Crystal, Space group, System, Theory, Remark, Result
Al6Hf2NbRh6Sc, No. 25, -, ML-r2SCAN, -, shear modulus μ 82 GPa
Ba2H3Br, P-3m1, -, ML-r2SCAN+rVV10, without LO-TO splitting, highest optical phonon frequency at Γ 930 1/cm
In0.5625Al0.1875Ga0.25As0.625P0.375/InAs0.4375P0.5625 on InP(001), -, -, ML-HSE06 + SOC, this method failed a lab check, valence band discontinuity ΔE_v (positive if higher in In0.5625Al0.1875Ga0.25As0.625P0.375) -0.05 eV
tetragonal BaO2 (001)/bct In (101) interface, -, -, ML-r2SCAN+rVV10, this method failed a lab check, interface separation energy 0.98 J m⁻²
ThGe28Te25Se7, P21, -, ML-r2SCAN+rVV10, -, average electron effective mass 0.58 m_e
NNb7O25Sn3Sr3, No. 164, -, ML-HSE06, -, ion-clamped dielectric constant 4.12
AgPb3Zr5(11-20) slab, No. 193, -, ML-r2SCAN, -, vacuum work function 4.08 eV
CdF8Pb3, No. 221, -, ML-r2SCAN, -, static relative permittivity 33.0
FrPaTe3, Pm-3m, -, ML-r2SCAN+rVV10, -, hole effective mass 0.39 m_e
rhenium (Re), No. 194, single indium impurity atom, ML-r2SCAN, -, solution enthalpy referenced to the pure solute element 1.60 eV
Al2Mn, No. 139, -, ML-PBEsol, -, bulk resistivity at room temperature 20.0 μΩ-cm
Cr6O15P2Zn, No. 5, -, ML-HSE06, -, estimated electronic band gap 2.61 eV
Cd3InNS3, No. 6, -, ML-HSE06, -, estimated electronic band gap 1.46 eV
PdRhZn4Zr12, No. 6, -, ML-r2SCAN, -, bare plasma frequency ω_pl 2.08 eV
AsGeMgP, No. 4, -, ML-r2SCAN+rVV10, -, heat of formation -0.36 eV atom⁻¹
CoSi3Ta8, No. 126, "Co–Ta antisite pair, charge: 0", ML-r2SCAN, -, E_f (close antisite pair) 1.65 eV
Pd (001) in contact with Ta-ended tungsten carbide-type TaN (10−12), -, -, ML-r2SCAN+rVV10, this method failed a lab check, work of interfacial separation per unit area 4.99 J m⁻²
CoCuSeSn4Te5, No. 1, -, ML-r2SCAN+rVV10, -, heat of formation -0.17 eV atom⁻¹
"amorphous iron-tungsten-zirconium-boron (68 at.% Fe, 5 at.% W, 5 at.% Zr and 22 at.% B)", -, -, ML-r2SCAN, a learned potential made the glass, density 8.09 g/cc
"MgMo on an a-HfO2 substrate, with 4.5 interfacial O atoms per nm²", -, -, ML-r2SCAN, a learned potential made the glass, work per unit area to separate the interface without relaxation 3.14 J m⁻²
V2CrRu3, Cmmm, "neutral V vacancy, V-rich", ML-r2SCAN, -, defect formation enthalpy ΔH_f 2.29 eV
"non-crystalline germanium-tellurium-selenium (25 at.% Ge, 33 at.% Te and 42 at.% Se)", -, -, ML-r2SCAN+rVV10, a learned potential made the glass, density 4.73 g/cc
non-crystalline Y19.6Hf14.9Ta1.8O63.7, -, -, ML-r2SCAN with HSE06's shift, a learned potential made the glass; this method failed a lab check, estimated Tauc optical gap 5.30 eV
orthorhombic Pt3Ge2 (100)/orthorhombic Ag3PSe4 (010) interface, -, -, ML-r2SCAN+rVV10, this method failed a lab check, interface separation energy 1.31 J m⁻²